Estimates, from a fitted model

Columns: ML-estimated fundamental gap [eV]; ML-estimated heat conductivity [W m⁻¹ K⁻¹]; ML-estimated bulk modulus K [GPa]; ML-estimated static permittivity
SiS₀.₉O₀.₁ | 1.9 3.40 29.3 9
NaPbN (P6₃mc) | 1.0 3.44 42.4 15
Rb3Nb2P0.94F0.06S11 (Cc) | 2.1 0.83 17.9 9
Cs₂TiAg₂Se₄ | 2.0 0.50 22.2 9
Ba2HgN2 | 1.2 1.71 46.0 21
Rb₂Hg₃Se₄ | 2.0 0.376 23.2 14
CsInP₂S₇ | 2.9 0.87 16.6 9
Ca₀.₆₇Ba₂.₆₈La₀.₆₆Bi₃ | 0.19 0.61 30.9 22